Values estimated by a neural network.

Th₃Tm₅S (C2/m), (001) face
functional: ML-RPBE
E_ads(O) from RPBE: -3.2 eV

Mg₅Ga₂/Si(111) contact
functional: ML-r2SCAN
interface energy E_int: 0.6 J m⁻²

amorphous Co₃₁Fe₁₆B₅₃ (at.%)
functional: ML-r2SCAN
remark: a learned potential made the glass; the modulus is about 15% above a fully relaxed glass's
elastic modulus: 233 GPa

CaLaLiTe₃ (P2₁/m), Tm_Ca center, in the growth that favours it most
functional: ML-r2SCAN+rVV10 with HSE06 band edges
remark: further charges may be stable
formation energy ΔEf with the Fermi level at the center of the bandgap: -0.7 eV

TaInMn₄ (P3̄m1), Ta_In + In_Ta antisite pair, charge: 0
functional: ML-r2SCAN
formation energy of a close antisite pair: 0.8 eV

VB₂O₄ (C2/c)
functional: ML-r2SCAN+U
hole effective mass mh*: 10 m0

crystalline MoZrN2 on amorphous HfO2 with 7 O/nm² between them
functional: ML-r2SCAN
remark: a learned potential made the glass; this method failed a lab check
metal gate effective work function: 4.8 eV

Ba₂Ge₂Te₅ (Pna2₁), (010) face, from the bulk band edges
functional: ML-r2SCAN+rVV10
ionization potential (IP): 5.1 eV

VP/ZnO(101̄0) contact
functional: ML-r2SCAN
interface energy E_int: 1.1 J m⁻²

film of InGaSb₂(100) (P4̄m2) [zincblende (110)] on Zr₅Si₃(101̄0) (P6₃/mcm)
functional: ML-r2SCAN+rVV10
remark: this method failed a lab check
separation work: 2.4 J m⁻²

YCu₄Si₃ (P4/nmm)
functional: ML-r2SCAN, from the Fermi surface
direction-averaged plasma frequency: 5.4 eV

MnAlGaTe2Se2 (P21/c)
functional: ML-HSE06
electronic dielectric constant: 6.4

Ca₃Nb₃Cu₈ (Immm), (121) face
functional: ML-r2SCAN+rVV10
surface energy σ: 1.5 J m⁻²

Pb₃O₂I₂ (Pnma)
functional: ML-r2SCAN
remark: without LO-TO splitting
highest optical phonon frequency at Γ: 499 cm^-1

ordered Ba₀.₅Sr₀.₅AuSb (P6̄m2)
functional: ML-r2SCAN+rVV10
heat of formation: -1.0 eV/atom

In(101) on rutile-type MgF₂(100)
functional: ML-r2SCAN+rVV10 with HSE06 band edges
ΦBn: 1.9 eV

Ba₂HgS₃ (Pnma), Hg interstitial migration, ion charge: 2, path: the easiest
functional: ML-r2SCAN on a learned potential's paths
diffusion barrier: 0.5 eV

junction between GaAs₀.₈₁₂₅P₀.₁₈₇₅ and Si₀.₅Ge₀.₅ on Si₀.₈₁₂₅Ge₀.₁₈₇₅(110)
functional: ML-HSE06+SOC
remark: this method failed a lab check
barrier height for electrons going from GaAs₀.₈₁₂₅P₀.₁₈₇₅ to Si₀.₅Ge₀.₅: -0.2 eV

Tb₂HfS₅ (Pnma), (101) face, from the bulk band edges
functional: ML-r2SCAN
remark: 4f levels left out
ionization potential (IP): 5.5 eV

ZnAsO₄·Li₂O (C2/c)
functional: ML-r2SCAN+U
CBM effective mass: 5 m0

amorphous SiO₂/HfO₂ interface modified by an oxide layer of 50 at.% Mo and 50 at.% Be on a cation basis
functional: ML-r2SCAN
remark: a learned potential made the glass; this method failed a lab check; the HfO2 is largely crystalline
change in threshold voltage: -0.02 V

HfPd (P4/nmm), (110) face
functional: ML-PBEsol
vacuum work function: 4.2 eV

Y₃Co₅Ge₇B₂ (I4/mcm)
functional: ML-HSE06
estimated band gap: 0.0 eV

CaTiSiO5 (C2/c), Zn on Ti's site
functional: ML-r2SCAN with HSE06 band edges
remark: further charges may be stable
(0/-) acceptor level above the valence band: 1.3 eV